These calculated values have been blurred a little, so none is exact.

When a (11-22) grain boundary in Ru with interstitial O at site 3 is treated with approximate HSE06 (Ansatz, on a learned potential's structure, coarse mesh), the average segregation energy per defect is about -0.08 eV.
Approximate DFT (r2SCAN) puts the average segregation energy per defect for a Σ19(116) grain boundary in Mo, second form, with C in hole 1 at -1.8 eV.
The approximate r2SCAN (VASP, on a learned potential's structure, cutoff ev: 450, mesh ang: 32) data give the average segregation energy per defect for a Σ = 11 (113) grain boundary in iridium modeled in a 2-fold cell with an interstitial nitrogen impurity at site 1 as about 0.5 eV.
If you need the average segregation energy per defect for a Σ11(113) GB in Cu with two O interstitials (sites 1 and 2) in a 2× supercell, approximate DFT (r2SCAN) gives about -0.5 eV.
Within the approximate r2SCAN (Ansatz, on a learned potential's structure, mesh ang: 44) approximation, the average segregation energy per defect for a Σ13(134) grain boundary in Rh with S in hole 3 takes the value about -2.90 eV.
Next is a Σ3(111) grain boundary in Mo with its roomy atom taken out, where approximate r2SCAN (VASP, on a learned potential's structure, cutoff ev: 450, mesh ang: 32, semicore: True) puts the average segregation energy per defect at about -3.0 eV.
Our approximate r2SCAN (Ansatz, on a learned potential's structure, coarse mesh) estimate of the average segregation energy per defect for a Σ3 (110) twist boundary in copper with sulfur replacing the host atom at the large-volume site is -0.90 eV.
Q: What is the approximate DFT (r2SCAN) average segregation energy per defect for a Σ19(116) grain boundary in W, second form, with H for its roomy atom? A: about 1.03 eV.
Method: approximate DFT (r2SCAN); property: average segregation energy per defect; structure: a Σ9(114) grain boundary in Cu with C in hole 1; value: about -0.04 eV.
The value we adopt for the approximate DFT (r2SCAN) average segregation energy per defect of a 2-fold supercell of the copper Σ3(111) grain boundary containing interstitial carbon at position 3 is 0.37 eV.
If approximate DFT (r2SCAN) is used for a Σ5 twist (100) grain boundary in Cu with S in hole 3 and C for its roomy atom and its tight atom taken out, the resulting average segregation energy per defect is -0.38 eV.
For a Σ5(210) GB in Cu with interstitial S at site 1 and substitutional S at the expanded site, the average segregation energy per defect expected from approximate r2SCAN (Ansatz, on a learned potential's structure, grain ang: 15, mesh ang: 32, relaxed ang: 10) is -1.49 eV.
The entry for a (10-15) grain boundary in Ru with interstitial S at site 1 records the approximate LDA (Quantum ESPRESSO, on a learned potential's structure, mesh ang: 32) average segregation energy per defect as -2.4 eV.
